Surrogate-model predictions

According to surrogate r2SCAN+rVV10, I-42m Cu2CdSiTe4(103) on Fm-3m LiBr(100) has a work of separation (WoS) of 0.2 J m-2.
At the surrogate r2SCAN+rVV10 level, V₃Sb(111) deposited on Nb₄O₅(201) shows a work of separation (WoS) of 2.77 J m-2.
According to surrogate r2SCAN+rVV10, body-centered cubic W(111) deposited on MgB₂(101̄1) has a work of separation (WoS) of 3.52 J m-2.
According to surrogate r2SCAN+rVV10, the ZrO₂(210) (polar orthorhombic hafnia structure)/Pt(001) interface (remark: this method failed a lab check: a work of adhesion's change between two substrates) has an interfacial cleavage energy of 1.73 J m-2.
At the surrogate r2SCAN+rVV10 level, NdCd(100) deposited on LaPb₃(100) shows a work of separation (WoS) of 1.94 J m-2.
According to surrogate r2SCAN+rVV10, Ni(111) deposited on TaB₂(101̄2) has a work of separation (WoS) of 4.1 J m-2.
According to surrogate r2SCAN+rVV10, Fm-3m ScB12(110) on P63/mmc Ti3SiC2(0001) has a work of separation (WoS) of 5.51 J m-2.
According to surrogate r2SCAN+rVV10, ThSe(100) deposited on HfIr₃(100) has a work of separation (WoS) of 3.7 J m-2.
According to surrogate r2SCAN+rVV10, AlB₂(101̄1) deposited on Sn(100) has a work of separation (WoS) of 1.24 J m-2.
At the surrogate r2SCAN+rVV10 level, Sr₂Ru₃O₁₀(100) deposited on Pt₂Ge(101̄0) shows a work of separation (WoS) of 1.53 J m-2.
At the surrogate r2SCAN+rVV10 level, the ScN(001) (rock salt structure)/TiN(001) interface (remark: this method failed its lab check) shows an interfacial cleavage energy of 0.86 J m-2.
At the surrogate r2SCAN+rVV10 level, Y₂BiO₂(001) deposited on MgAl₂O₄(110) (remark: this method failed a lab check: work of separation) shows a work of separation (WoS) of 1.53 J m-2.
According to surrogate r2SCAN+rVV10, ZnSe(100) deposited on SrTiO₃(110) has a work of separation (WoS) of 0.68 J m-2.
At the surrogate r2SCAN+rVV10 level, TiGa₃(001) deposited on NbIr₃(110) shows a work of separation (WoS) of 4.95 J m-2.
According to surrogate r2SCAN+rVV10, SrPd₅(101̄0) deposited on Zr(0001) has a work of separation (WoS) of 4.76 J m-2.
At the surrogate r2SCAN+rVV10 level, Pm-3m TbMg(110) on Fm-3m ZrN(100) shows a work of separation (WoS) of 1.93 J m-2.
According to surrogate r2SCAN+rVV10, tetragonal MoO₂(100) deposited on Bi₂O₃(010) (remark: this method failed a lab check: work of separation) has a work of separation (WoS) of 0.43 J m-2.
At the surrogate r2SCAN+rVV10 level, R-3m B(01-12) on Fm-3m SrSe(100) shows a work of separation (WoS) of 0.92 J m-2.
According to surrogate r2SCAN+rVV10, the KCl(001) (rock salt structure)/Rh(001) interface (remark: this method failed a lab check: a work of adhesion's change between two substrates) has an interfacial cleavage energy of 0.58 J m-2.
According to surrogate r2SCAN+rVV10, cubic LaAlO₃(100) deposited on LiBr(100) has a work of separation (WoS) of 0.9 J m-2.
At the surrogate r2SCAN+rVV10 level, Ga(111) deposited on AlInN₂(010) [wurtzite (10-10)] (remark: this method failed a lab check: work of separation) shows a work of separation (WoS) of 2.12 J m-2.
According to surrogate r2SCAN+rVV10, V(110) deposited on TbHg(100) has a work of separation (WoS) of 3.25 J m-2.
At the surrogate r2SCAN+rVV10 level, Ag₂MoO₄(110) deposited on PbTe(110) shows a work of separation (WoS) of 0.87 J m-2.
At the surrogate r2SCAN+rVV10 level, P-62m Pt2Ge(10-10) on P213 PtAl(100) shows a work of separation (WoS) of 3.07 J m-2.